Estimates, from a fitted model

# ML-estimated bulk modulus B [GPa]; ML-estimated melting point [K]; ML-estimated atomic volume [Å³]; ML-estimated Debye temperature Θ_D [K]; ML-estimated enthalpy of formation [eV/atom]
Ge$_{0.91}$Sn$_{0.09}$ = 72 880 23.5 335 0.00
AlBr$_{2}$ = 9.7 500 32.7 130 -1.21
NiCeAs = 89 1600 19.76 280 -1.11
Ag$_{3}$Te$_{2}$Pd = 63 960 21.5 146 -0.18
NiCaSb = 67 1400 21.8 282 -0.73
BaTiGe$_{3}$S$_{9}$ = 34.4 1200 24.0 261 -0.97
NdGePt = 137 1800 21.2 237 -1.12
Nb$_{2}$Ca$_{4}$O$_{9}$ = 128 2300 12.80 528 -3.27
MoSe4Cl6 = 11.7 410 27.3 149 -0.59
Cu$_{2}$Ta$_{3}$As$_{7}$O$_{24}$ = 52 1300 13.61 342 -1.81
NdO$_{2}$ = 156 2400 13.93 412 -3.24
Cr$_{3}$Sb = 115 1500 14.61 369 -0.05
LaPt0.095H1.805 = 65 1400 15.24 317 -0.73
EuMnH9 = 29.9 650 9.16 368 -0.20
V$_{2}$Ca$_{2}$Ba$_{5}$P$_{2}$O$_{9}$ = 74 1900 17.78 314 -2.78
Pd$_{3}$Cr = 167 1600 14.49 310 -0.11